Surrogate-model predictions

When a defect pair of a S atom occupying a C lattice site and a Sn atom occupying a Si lattice site in zinc blende SiC is calculated with ML-predicted DFT-HSE06, the association energy (positive if bound) for (S(C)–Sn(Si)) (q = +1) formed from S(C) (q = +2) + Sn(Si) (q = 0) + e⁻ is -0.14 eV.